Machine-learning estimates, not calculations

Calculations on Hf at a site normally held by Ge and substitutional Sn on the Ge site on neighbouring sites in alpha-quartz GeO2 (space group P3121) with estimated HSE06 yield a fixed-charge binding energy for Hf_Ge(0) + Sn_Ge(0) → Hf_Ge–Sn_Ge(0) of -0.07 eV.